ML estimates for materials that may not exist (not first-principles results)

At the ML-r2SCAN meta-GGA level, LaAgSn in P63mc shows a hydrostatic bulk modulus of 63 GPa.
At the ML-r2SCAN meta-GGA level, Li2Sr6Cr2ON8 in P-1 shows a hydrostatic bulk modulus of 84 GPa.
According to ML-r2SCAN meta-GGA, Fr2NbF6 in P-3m1 has a hydrostatic bulk modulus of 27 GPa.
According to ML-r2SCAN meta-GGA, Cr4Ir3Pt in Pm has a hydrostatic bulk modulus of 209 GPa.
At the ML-r2SCAN meta-GGA level, Sc2CoAl3 in Cmcm shows a hydrostatic bulk modulus of 102 GPa.
At the ML-r2SCAN meta-GGA level, MgNiMo4Ga2 in P4/mmm shows a hydrostatic bulk modulus of 183 GPa.
At the ML-r2SCAN meta-GGA level, BaGa2SnS6 in P1 shows a hydrostatic bulk modulus of 30 GPa.
At the ML-r2SCAN meta-GGA level, K4In2GaBS8 in P3m1 shows a hydrostatic bulk modulus of 30 GPa.
At the ML-r2SCAN meta-GGA level, Hf4CoIrNi2 in P-4m2 shows a hydrostatic bulk modulus of 172 GPa.
At the ML-r2SCAN meta-GGA level, Al2Sn3Ir in C2/m shows a hydrostatic bulk modulus of 77 GPa.
According to ML-r2SCAN meta-GGA, Sr2CaRuNi6 in I4/m has a hydrostatic bulk modulus of 82 GPa.
At the ML-r2SCAN meta-GGA level, YScMgIn in F-43m shows a hydrostatic bulk modulus of 59 GPa.
At the ML-r2SCAN+rVV10 level, Tl4SiSe4 in C2/c shows a hydrostatic bulk modulus of 22 GPa.
At the ML-r2SCAN meta-GGA level, La3NiMoO6S3 in P63/m shows a hydrostatic bulk modulus of 105 GPa.
At the ML-r2SCAN meta-GGA level, ScCoZn in Pnma shows a hydrostatic bulk modulus of 97 GPa.
At the ML-r2SCAN meta-GGA level, Zn2GeAl3 in P63/mmc shows a hydrostatic bulk modulus of 81 GPa.
At the ML-r2SCAN meta-GGA level, RhTaAs in P-62m shows a hydrostatic bulk modulus of 222 GPa.
According to ML-r2SCAN meta-GGA, Sr2Pt2Ge in C2/c has a hydrostatic bulk modulus of 73 GPa.
At the ML-r2SCAN meta-GGA level, VCo4 in I4/m shows a hydrostatic bulk modulus of 197 GPa.
At the ML-r2SCAN+U level, Mn2Cr3Bi3F26 in P-43n shows a hydrostatic bulk modulus of 39 GPa.
According to ML-r2SCAN meta-GGA, Sc2W2Hf3 in C2/m has a hydrostatic bulk modulus of 115 GPa.
At the ML-r2SCAN meta-GGA level, RhPdAs in P4/nmm shows a hydrostatic bulk modulus of 176 GPa.
According to ML-r2SCAN meta-GGA, Zr3Fe5Al in I4mm has a hydrostatic bulk modulus of 125 GPa.
At the ML-r2SCAN meta-GGA level, titanium diarsenide in Pnnm shows a hydrostatic bulk modulus of 112 GPa.
At the ML-r2SCAN meta-GGA level, BaPt2Ge6 in Immm shows a hydrostatic bulk modulus of 84 GPa.
At the ML-r2SCAN meta-GGA level, Cd3Hg3H12C16S10 in P-4 shows a hydrostatic bulk modulus of 19 GPa.
At the ML-r2SCAN meta-GGA level, Zr4Ir3Y in Pm shows a hydrostatic bulk modulus of 139 GPa.
At the ML-r2SCAN+rVV10 level, Y4AlGeTe2 in P2/m shows a hydrostatic bulk modulus of 62 GPa.
According to ML-r2SCAN meta-GGA, Al4Ni2N in Fd-3m has a hydrostatic bulk modulus of 164 GPa.
According to ML-r2SCAN meta-GGA, Mg2Al3Zn2 in C2/m has a hydrostatic bulk modulus of 66 GPa.
According to ML-r2SCAN meta-GGA, CrPd6In in P4/mmm has a hydrostatic bulk modulus of 164 GPa.
According to ML-r2SCAN meta-GGA, Ta11Re3C2N12 in P-6m2 has a hydrostatic bulk modulus of 329 GPa.